Machine-learning estimates, not calculations

4H-SiC [P63mc], N occupying one Si site and the Be-on-Si substitution on neighbouring sites
functional: ML-estimated HSE06
remark: shallow levels aren't counted
transition level above valence band (0/-1): 0.69 eV

wurtzite AlN, substitutional Sc on the Al sublattice next to Sr replacing an Al atom
functional: estimated HSE06
pair binding energy (Sc_Al(0) + Sr_Al(-1) → Sc_Al–Sr_Al(-1)): 0 eV

θ-Al2O3, P atom at an interstitial site in the +3 charge state
functional: surrogate r2SCAN
migration barrier: 1.91 eV

zinc-blende GaAs, interstitial Na atom as a nearest neighbour of one Cl atom in an interstitial position
functional: ML-predicted HSE06
remark: shallow levels aren't counted
transition level for +2/0 relative to the VBM: 0.42 eV

monoclinic ZrO2, O at an interstitial site next to the Mg_Zr substitutional defect
functional: ML-estimated HSE06
stabilization energy of the pair in Mg_Zr(-2) + O_i(-2) → Mg_Zr–O_i(-4): -0.42 eV

InP, interstitial Au atoms with charge +1, zinc-blende
functional: ML-estimated r2SCAN
kinetic barrier to long-range diffusion: 0.65 eV

bixbyite In2O3 [Ia-3], complex of a fluorine interstitial and a Na_i interstitial
functional: ML-estimated HSE06
binding energy (positive if they attract) (Fermi level at the host's own trapped hole's level): 0.13 eV

hexagonal La2O3, nearest-neighbor pair of Ti replacing a La atom and a Te_O substitution
functional: ML-predicted HSE06
charge-neutral pair binding energy: 1.06 eV

beta-Si3N4, complex of carbon in place of one silicon atom and lithium in place of one silicon atom
functional: ML-HSE06
binding energy of the +1 complex: 1.91 eV

h-BN [P63/mmc], first-neighbour pair formed by one O atom in place of a host N atom and the Na-on-B substitution
functional: ML-predicted HSE06
Fermi-level-dependent binding energy at mid-gap: 4.76 eV

tetragonal SrTiO3 [I4/mcm], complex of C on the O sublattice and one Co atom in an interstitial position at nearest-neighbour separation
functional: ML-estimated HSE06
remark: shallow levels aren't counted
+7/+5 level relative to the VBM: 1.8 eV

Hf0.5Zr0.5O2 in hafnia's polar orthorhombic form, with Hf and Zr in alternate (001) planes, missing O atom paired with an extra, interstitial Be atom
functional: ML-HSE06
charge-neutral pair binding energy: 1.1 eV

ZrSiO4 [I41/amd], Li in place of one Si atom next to substitutional P on the Si sublattice
functional: ML-predicted HSE06
remark: shallow levels aren't counted
thermodynamic charge transition level (+2/+1) from the valence band: 0.71 eV

zinc-blende ZnTe, single Si atom replacing Zn adjacent to interstitial N
functional: estimated HSE06
energy lowering upon pairing, Si_Zn(0) + N_i(-1) → Si_Zn–N_i(-1): 0.73 eV

monoclinic HfO2, Cu_i interstitial beside Be replacing a Hf atom
functional: estimated HSE06
binding energy of the -1 complex: 1.85 eV

α-quartz SiO2, Sc substituting for Si next to a vacancy on the Si site
functional: ML-predicted HSE06
remark: shallow levels aren't counted
thermodynamic charge transition level (-1/-2) from the valence band: 4.37 eV

WC-type TaN, vacancy-assisted Au on N sites (with V_N)
functional: surrogate r2SCAN
long-range migration barrier: 4.79 eV

CuAu-type InGaAs2, magnesium substituting for indium paired with silicon in place of one indium atom, an ordered alloy
functional: surrogate HSE06
charge-conserving binding energy for Mg_In(-1) + Si_In(+1) → Mg_In–Si_In(0): 0.27 eV

diamond cubic Si [Fd-3m], nearest-neighbour configuration of the Cu_i defect and an interstitial Cu atom
functional: surrogate HSE06
remark: shallow levels aren't counted
charge transition level (+2/+1) below the conduction band minimum: 0.59 eV

zinc-blende ZnSe, chromium interstitial next to interstitial nickel
functional: surrogate HSE06
binding energy with pair and constituents neutral: 0.37 eV

rock-salt MgO, nearest-neighbour configuration of a single Cr interstitial and one Fe atom in an interstitial position
functional: ML-predicted HSE06
remark: shallow levels aren't counted
+4/+3 charge-state transition energy above the VBM: 2.11 eV

bixbyite Y2O3, F_O-Ta_Y complex
functional: ML-predicted HSE06
binding energy (positive if they attract) (Fermi level at the conduction band's bottom): 0.26 eV

rutile SnO2 [P42/mnm], In on Sn's site next to Mg on Sn's site
functional: ML-estimated HSE06
pair binding energy (In_Sn(-1) + Mg_Sn(-1) → In_Sn–Mg_Sn(-2)): -0.03 eV

zincite (ZnO), Ti_Zn substitution beside Mg on the Zn site
functional: ML-predicted HSE06
remark: shallow levels aren't counted
energy of the +2/+1 transition above the valence band top: 2.31 eV